Machine-learning estimates, not calculations

Within estimated HSE06, the O–Cu complex (O_i–Cu_i) in monoclinic HfO2 is found to have a binding energy (neutral defects, energy released on pairing) of 3.91 eV.